Estimated by a model fitted to DFT

compound  space group  case  theory  result
3C-SiC  -  As on C moving with a neighbouring V_C with charge -1  surrogate HSE06  migration barrier 4.73 eV
β-Ga2O3  -  C interstitial in charge state +2  ML-HSE06  activation energy for migration 1.39 eV
ZnSe  F-43m  W hopping via vacancies, zinc-blende, on Zn's site, paired with a vacancy of Zn, charge -3  ML-estimated r2SCAN  activation energy for migration 1.67 eV
TiC  Fm-3m  Be hopping via vacancies, rock-salt, on Ti's site, paired with a vacancy of Ti  estimated r2SCAN  activation energy for migration 4.87 eV
HfO2  Pca21  W migration by the interstitial mechanism, polar orthorhombic, charge +4  ML-HSE06  kinetic barrier to long-range diffusion 2.96 eV
rock-salt TaC  #225  vacancy-mediated vanadium diffusion on the C sublattice  surrogate DFT-r2SCAN  migration barrier 4.22 eV
TiO2  P42/mnm  interstitial Ga diffusion, rutile, charge +1  ML-predicted r2SCAN  diffusion barrier 0.91 eV
SiO2  P3221  interstitial Re diffusion, α-quartz, charge +2  ML-r2SCAN  migration barrier 1.08 eV
C  -  O_int in charge state -2, diamond-cubic  ML-estimated HSE06  long-range migration barrier 2.63 eV
Y2O3  -  interstitial Se atom carrying total charge +4, bixbyite  ML-predicted HSE06  activation energy for migration 2.15 eV
HfZrO4  -  Mn_i [+1], ordered ferroelectric  ML-r2SCAN  energy barrier for diffusion (excluding formation) 2 eV
CdTe  F-43m  mobile interstitial Cr in charge state +1, zinc-blende  surrogate r2SCAN  long-range migration barrier 0.55 eV
quartz-type GeO2  -  Mn on interstitial sites in charge state +4  surrogate HSE06  activation energy for migration 0.82 eV
ZnTe  F-43m  Mo hopping via vacancies, zinc-blende, on Zn's site, paired with a vacancy of Zn, charge 0  surrogate r2SCAN  energy barrier for diffusion (excluding formation) 1.64 eV
Co  -  Co-site Si with an adjacent Co vacancy, hcp  ML-r2SCAN  long-range migration barrier 0.77 eV
Si  Fd-3m  Pd(i)^+2, diamond-cubic  ML-r2SCAN  activation energy for migration 0.6 eV
AlN  -  Si(i) carrying total charge +2, wurtzite  surrogate r2SCAN  energy barrier for diffusion (excluding formation) 1.12 eV
wurtzite ZnO  -  Ti atom at an interstitial site carrying total charge +4  ML-estimated r2SCAN  migration energy 1.39 eV
rhombohedral YOF  -  Sn interstitial with charge +4  ML-estimated r2SCAN  migration barrier 2.73 eV
ZrO2  P42/nmc  migration of interstitial platinum, tetragonal, charge +2  estimated HSE06  migration enthalpy 2.27 eV
SrTiO3  I4/mcm  W interstitial in charge state +2, tetragonal  ML-r2SCAN  diffusion barrier 2.35 eV
ZnS  -  interstitially diffusing Sr, q = +2, zinc-blende  ML-HSE06  energy barrier for diffusion (excluding formation) 1.14 eV
BeO  P63mc  +4 state of the Ru interstitial, wurtzite  ML-r2SCAN  hopping barrier for long-range diffusion 2.78 eV
Y3Al5O12  Ia-3d  interstitial Hf diffusion, garnet, charge +2  ML-estimated HSE06  migration energy 1.55 eV